Machine-learning estimates, not calculations

Calculations on Sb at a site normally held by C adjacent to Ge on the Si sublattice in 4H-SiC with ML-HSE06 (remark: shallow levels aren't counted) yield a +2/+1 thermodynamic level (from VBM) of 0 eV.
Calculations on the nearest-neighbour configuration of an extra Cu atom between lattice sites and one F atom in place of a host O atom in monoclinic HfO2 with ML-predicted HSE06 (remark: shallow levels aren't counted) yield a E_C − ε(+3/+2) of 3.62 eV.